README: all listed values are machine-learned estimates of what the stated method would give and should not be cited as calculations or measurements. Some random noise has been added.

According to surrogate HSE06 hybrid DFT, the binding energy of the added interstitial for one Li atom in an interstitial position held at a vacancy decorated with three N on adjacent substitutional sites in diamond cubic Si (Fd-3m) (remark: all defects neutral) equals about 2.3 eV.
We report the surrogate r2SCAN+rVV10 work of separation (relaxed, with the impurity staying on whichever surface gives the lower energy) for RhSi (001) (FeSi structure) coated with Cu (111), with an amount of F equivalent to 2/3 ML at the boundary (remark: this method has passed no lab check, and failed one on pairs that react) as 0.5 J/m2.
Density functional theory with surrogate r2SCAN meta-GGA puts the impurity-modified work of separation for an overlayer of Rh (111) on TiN (001) (rock salt structure) with Zr at a coverage of 0.20 ML at the buried interface (remark: not checked against measurements) at about 1.9 J/m2.
Evaluating the relaxed separation work (lower of the values for leaving the impurity on the film or on the substrate) for the In (101)/BaF2 (111) (fluorite structure) interface with 6.1e14 H atoms per square centimetre (remark: not checked against measurements) with surrogate r2SCAN meta-GGA gives 0.0 J/m2.
Method: surrogate HSE06 hybrid DFT; property: binding energy (neutral defects, positive = bound); structure: Ca on Si's site next to O on Si's site in diamond cubic Si (Fd-3m); value: 3.6 eV.
The value we adopt for the surrogate r2SCAN meta-GGA best-site segregation energy of the Be_Si substitutional defect placed at the Ir-on-Si (110) interface (remark: an idealized interface) is about -2.0 eV.
